Approximate values: calculated results with some random noise added.

For the conduction band offset ΔE_c (positive if lower in InP) for an InP/AlP0.25Sb0.75 heterostructure, coherently strained to (001)-oriented InP, the approximate HSE06 + spin-orbit coupling value is 0.61 eV.
We report the approximate HSE06 + spin-orbit coupling conduction band offset ΔE_c (positive if lower in Si) for a Si/Si0.125Ge0.875 heterostructure, coherently strained to (110)-oriented Si0.75Ge0.25 as 0.49 eV.
[approximate dielectric-dependent hybrid + spin-orbit coupling] The conduction band offset ΔE_c (positive if lower in KTaO3) for a KTaO3/K0.5Ag0.5Ta0.75Nb0.25O3 heterostructure, coherently strained to (001)-oriented La0.5Y0.5ScO3 (remark: this method failed a lab check: barrier for electrons) is -0.27 eV.
Our approximate HSE06 + spin-orbit coupling estimate of the conduction band offset ΔE_c (positive if lower in AlAs0.125P0.875) for AlAs0.125P0.875/GaAs0.125P0.875 on GaP(110) is 0.56 eV.
With the approximate HSE06 + spin-orbit coupling functional, the conduction band offset ΔE_c (positive if lower in In0.75Ga0.25As) for an In0.75Ga0.25As/InAs0.375P0.625 heterostructure, coherently strained to (001)-oriented InP0.8125Sb0.1875 works out to 0.4 eV.
The approximate HSE06 + spin-orbit coupling data give the conduction band offset ΔE_c (positive if lower in Al0.3125Ga0.6875As) for an Al0.3125Ga0.6875As/Al0.4375Ga0.5625As heterostructure, coherently strained to (001)-oriented GaAs as 0.39 eV.
The approximate HSE06 + spin-orbit coupling result for the conduction band offset ΔE_c (positive if lower in GaP) of a GaP/In0.125Al0.125Ga0.75P heterostructure, coherently strained to (001)-oriented GaP is 0.1 eV.
For the conduction band offset ΔE_c (positive if lower in AlP) of an AlP/Al0.6875Ga0.3125P heterostructure, coherently strained to (001)-oriented GaAs, approximate HSE06 + spin-orbit coupling yields about 0.02 eV.
Our approximate HSE06 + spin-orbit coupling estimate of the conduction band offset ΔE_c (positive if lower in In0.4375Ga0.5625P) for an In0.4375Ga0.5625P/GaAs0.125P0.875 heterostructure, coherently strained to (110)-oriented AlAs0.0625P0.9375 is 0.35 eV.
At the approximate HSE06 + spin-orbit coupling level, the conduction band offset ΔE_c (positive if lower in Si0.15625Ge0.84375) for a Si0.15625Ge0.84375/Si0.03125Ge0.96875 heterostructure, coherently strained to (001)-oriented Si0.125Ge0.875 is 0.09 eV.
In the approximate dielectric-dependent hybrid + spin-orbit coupling description of a BaTiO3/Sr0.5Ca0.5Sn0.25Ti0.75O3 heterostructure, coherently strained to (001)-oriented BaTiO3 (remark: this method failed a lab check: barrier for electrons), the conduction band offset ΔE_c (positive if lower in BaTiO3) is 0.53 eV.
The approximate HSE06 + spin-orbit coupling data give the conduction band offset ΔE_c (positive if lower in Cd0.9375Mg0.0625Te) for a Cd0.9375Mg0.0625Te/Hg0.25Mg0.75Te heterostructure, coherently strained to (001)-oriented MgTe as about 0.2 eV.
